Calculated results with some random noise added

Within approximate r2SCAN, interstitial C atoms in the -2 charge state in HfO2 (polar orthorhombic) is found to have a rate-limiting migration barrier (along [0 0 1]) of 1.03 eV. Within approximate HSE06, the C vacancy in the first coordination shell of the C vacancy in 4H-SiC in P63mc is found to have an energy of the +4/+3 transition above the valence band top of 0.68 eV. Be on Ga's site next to interstitial H in wurtzite GaN was studied in approximate HSE06, where its fixed-charge binding energy (q = 0) equals 1.86 eV.